ML-r²SCAN+U predicts that VOF in P2/m has a density of states effective mass for electrons of 7.2 m0. ML-r²SCAN+rVV10 gives C₄H₆F₄Li₂N₂O₁₁Ge₄ in P1̄, triclinic a density of states effective mass for electrons of 1.90 m0. ML-r²SCAN+U predicts that Li₃CoF₆ in Immm, orthorhombic has a density of states effective mass for electrons of 19.9 m0. ML-r²SCAN predicts that ThSi₂O₆ in C2/c, monoclinic has a density of states effective mass for electrons of 15.4 m0.